- Ba$_2$GeTe$_2$Se$_2$ [P2$_1$/m], substitutional Al impurity at the Ge site, at the defect's most favorable μ limit: ML-r2SCAN+rVV10 with HSE06 band edges (remark: further charges may be stable) formation energy with Fermi level at valence band top (charge -1) 0.87 eV
- elemental boron [R-3m], substitutional Si atom, at the defect's most favorable μ limit: ML-r2SCAN with HSE06 band edges (remark: further charges may be stable) formation energy with Fermi level at valence band top (charge -1) 4.42 eV
- RbCrTe2 [R-3m], interstitial H, in the growth that favours it most: ML-r2SCAN with HSE06 band edges (remark: further charges may be stable) formation energy with Fermi level at valence band top (charge -1) 2.68 eV
- ScY$_3$O$_6$ [Ia-3], substitutional Ni impurity at the Sc site, at the defect's most favorable μ limit: ML-r2SCAN with HSE06 band edges (remark: further charges may be stable) formation energy with Fermi level at valence band top (charge -1) 3.66 eV
- orthorhombic silver gallium disulfide, substitutional Si impurity at the Ga site, at the defect's most favorable μ limit: ML-r2SCAN with HSE06 band edges (remark: further charges may be stable) formation energy with Fermi level at valence band top (charge -1) 4.19 eV
- MnBa$_2$Sb$_2$ [Ibam], Mn vacancy defect, at the defect's most favorable μ limit: ML-r2SCAN+rVV10 with HSE06 band edges (remark: further charges may be stable) formation energy with Fermi level at valence band top (charge -1) 1.54 eV
- TiMg$_2$SiAs$_4$ [I-4], Ti-on-Si antisite, at the defect's most favorable μ limit: ML-r2SCAN+rVV10 with HSE06 band edges (remark: further charges may be stable) formation energy with Fermi level at valence band top (charge -1) 2.60 eV
- BaMg2Sb2 [P-3m1], Y on Ba's site, in the growth that favours it most: ML-r2SCAN+rVV10 with HSE06 band edges (remark: further charges may be stable) formation energy with Fermi level at valence band top (charge -1) 2.64 eV